ML estimates for real and hypothetical materials

When Pm-3m ScAl3(110) on C2/m Al2O3(100) is calculated with ML-r2SCAN+rVV10 with HSE06 band edges (remark: this method failed a lab check), the electron barrier is 1.52 eV.